ML-r²SCAN gives Sn$_2$Pd$_4$MgBa (space group #79) an average interband dielectric loss factor ε″ over the 800–2500 nm band of 26.
ML-r²SCAN gives AlCoRhSi (space group F-43m) a total solar absorptance of an opaque surface of 50 %.